Predictions of a model fitted to DFT for real and hypothetical materials (not first-principles results).

When monoclinic LiPr2SbO6 [P2_1/c] is calculated with ML-r²SCAN, the rigidity modulus is 57 GPa.
When tetragonal GeFeCrO4 [P4_122] is calculated with ML-r2SCAN+U, the rigidity modulus is 80 GPa.
When trigonal Sr3ZnGe2O8 [P-3m1] is calculated with ML-r²SCAN, the rigidity modulus is 45.7 GPa.
We ran ML-GGA-PBEsol on Zr7C2 [P63/mmc] and found that its rigidity modulus is 50 GPa.
When tetragonal TiGa2Co7Re [P4/mmm] is calculated with ML-r²SCAN, the rigidity modulus is 99 GPa.
When rhombohedral Lu6IrO12 [R-3] is calculated with ML-r2SCAN+U, the rigidity modulus is 75 GPa.
When Hf6Sc3Fe9NiAu3 [Pn-3] is calculated with ML-r²SCAN, the rigidity modulus is 59 GPa.
We ran ML-r2SCAN+rVV10 on orthorhombic Li2CdSiSe4 [Pmn2_1] and found that its rigidity modulus is 14.8 GPa.